A fitted model's guesses for real and hypothetical materials.

With ML-r²SCAN, we obtain for AlPO4·2H2O in P21/c a m<sub>h</sub>* of 7 m_e.

With ML-r2SCAN+rVV10, we obtain for amorphous Ge51As14Te26Se9 (remark: a learned potential made the glass) a formation energy E<sub>f</sub> of 0.1 eV/atom.